Surrogate-model predictions

compound, functional, remark, work of separation [J/m²]
orthorhombic CrB(010) on a trigonal Li2CeP2(0001) substrate, surrogate r²SCAN+rVV10, this method failed a lab check: work of separation, 2.13